Estimated by a model fitted to DFT

Q: What does estimated r2SCAN+rVV10 give for Fm-3m Mg2Ge(111) on P63mc CdSe(0001)A?
A: The interface separation energy is 1.08 J/m2.

Q: What does estimated r2SCAN+rVV10 give for a film of P4/nmm CuMnAs(001) on Im$\bar{3}$m Li(110)?
A: The interface separation energy is 2.19 J/m2.

Task: estimate the estimated r2SCAN+rVV10 result for a film of P4/mbm Ta$_{3}$B$_{2}$(111) on R$\bar{3}$m RbSmO$_{2}$(10$\bar{1}$1) (remark: this method failed a lab check: work of separation).
Answer: interface separation energy 1.78 J/m2

Q: What does estimated r2SCAN+rVV10 give for a film of Cmce CoGe$_{2}$(110) on Fm$\bar{3}$m Pt(110)?
A: The interface separation energy is 4.08 J/m2.

Task: estimate the estimated r2SCAN+rVV10 result for a film of F$\bar{4}$3m GaP(110) on Imma Ca$_{3}$GeO(121).
Answer: interface separation energy 1.18 J/m2

Q: What does estimated r2SCAN+rVV10 give for a film of F$\bar{4}$3m BP(110) on P6$_{3}$/mmc MoSe$_{2}$(0001)?
A: The interface separation energy is 0.31 J/m2.

Q: What does estimated r2SCAN+rVV10 give for Pnma NiGe(011) on Fm-3m Co(110)?
A: The interface separation energy is 3.26 J/m2.

Q: What does estimated r2SCAN+rVV10 give for a film of Fd$\bar{3}$m HfMo$_{2}$(111) on Fm$\bar{3}$m Na$_{2}$S(111) (remark: this method failed a lab check: work of separation)?
A: The interface separation energy is 1.21 J/m2.

Q: What does estimated r2SCAN+rVV10 give for a film of P4/mmm MnIr(101) on Pnnm PtGe$_{2}$(110)?
A: The interface separation energy is 2.73 J/m2.

Q: What does estimated r2SCAN+rVV10 give for a film of P6$_{3}$/mmc Ti(10$\bar{1}$1) on Fm$\bar{3}$m InTe(111)?
A: The interface separation energy is 2.56 J/m2.

Q: What does estimated r2SCAN+rVV10 give for a film of P4$_{2}$/mnm MoO$_{2}$(100) on Pm$\bar{3}$m SrHg(111)?
A: The interface separation energy is 1.93 J/m2.

Task: estimate the estimated r2SCAN+rVV10 result for a film of R32 Ni$_{3}$S$_{2}$(01$\bar{1}$2) on P$\bar{6}$m2 WC(10$\bar{1}$0).
Answer: interface separation energy 3.4 J/m2

Task: estimate the estimated r2SCAN+rVV10 result for a film of Pnnm InS(010) on P$\bar{3}$m1 CaZn$_{2}$P$_{2}$(0001).
Answer: interface separation energy 0.65 J/m2

Q: What does estimated r2SCAN+rVV10 give for a film of Im$\bar{3}$m Cr(110) on Pm$\bar{3}$n W(110)?
A: The interface separation energy is 4.61 J/m2.

Q: What does estimated r2SCAN+rVV10 give for Pm-3m FeNi3(111) on Fd-3m LiZn(110)?
A: The interface separation energy is 3.21 J/m2.

Q: What does estimated r2SCAN+rVV10 give for a film of P6$_{3}$/mmc Sr(0001) on P4/nmm ZrSiS(001)?
A: The interface separation energy is 1.5 J/m2.